ML-r2SCAN+rVV10 with HSE06 band edges gives Se(10-10) on top of La2Zr2O7(110) a valence band offset ΔE_v (positive if lower in the substrate) of 1.60 eV. ML-r2SCAN with hybrid band edges predicts that amorphous Pr0.7Nb0.3O1.8 in contact with InAs (remark: a learned potential made the glass; this method failed a lab check; 4f levels left out) has a conduction band offset ΔE_c (positive if lower in the semiconductor) of 3.02 eV. ML-DFT-r2SCAN gives LaAg3 (P63/mmc) a bulk elastic modulus of 69 GPa. ML-DFT-r2SCAN predicts that Y3MgPd8 (R3m, no. 160) has an estimated energy gap of 0.00 eV.